Compound	Symmetry	System	Theory	Remark	Formation energy with Fermi level in mid gap [eV]
Ba2LaO4	P1	Ba vacancy, in the growth that favours it most	ML-r2SCAN with HSE06 band edges	further charges may be stable	0.72
CZSiS	Pmn2₁, no. 31	Mg replacing Cu, in the growth environment that most promotes this defect	ML-r2SCAN with HSE06 band edges	further charges may be stable	1.18